Surrogate-model predictions

With surrogate HSE06, we obtain for the 1NN complex of Ag on the Ge sublattice with a single Ge vacancy in alpha-Ge a binding energy (positive if they attract) (between neutral defects) of 2.13 eV.